Learned estimates of DFT results for possibly hypothetical materials (not calculations).

We ran an ML model of a learned potential on a-Ga<sub>9</sub>Sb<sub>22</sub>Se<sub>69</sub> and found that its density is 4.99 g/cm^3. We ran ML-r²SCAN+rVV10 with HSE06 band edges on Pb(111) on LiCl(110) (rock salt structure) and found that its barrier height Φ<sub>Bn</sub> is 3.79 eV. When a-Ge<sub>13</sub>As<sub>18</sub>Se<sub>69</sub> is calculated with ML-r²SCAN+D3 (remark: a learned potential made the glass), the predicted energy gap excluding band tails is 1.77 eV. We ran ML-r2SCAN meta-GGA on Al1 Na3 O6 Sc2 (No. 12) and found that its m<sub>h</sub> is 2.37 m₀. We ran ML-r²SCAN+rVV10 on amorphous Ni46Sn40Ge14 oxide (remark: a learned potential made the glass) and found that its density is 5.99 g/cm^3. We ran ML-r²SCAN and r²SCAN+rVV10 on Zn(NO<sub>3</sub>)<sub>2</sub>·2H<sub>2</sub>O (No. 14) and found that its ion-clamped dielectric constant is 2.63. When Be1 Fe3 (No. 123) is calculated with ML-r2SCAN meta-GGA, the bulk modulus B<sub>0</sub> is 159 GPa. We ran ML-RPBE on Ni2 Pt1 Si1(101) surface (No. 140) and found that its RPBE-calculated sulfur adsorption energy ΔE_S* is -1.28 eV. When lanthanum oxide(010) surface (No. 9) is calculated with ML-r2SCAN meta-GGA, the ionization potential is 4.32 eV. We ran ML-r2SCAN meta-GGA on Ca8RhIn2 (P4/nmm) and found that its formation energy per atom is -0.34 eV/atom. When SrCaAg2Bi2 (P21/m) is calculated with ML-r²SCAN+rVV10, the formation energy per atom is -0.67 eV/atom. When Se5 Sn1 Sr2 Zn1 (No. 36) is calculated with ML-HSE06 hybrid DFT, the predicted E<sub>g</sub> is 0.67 eV.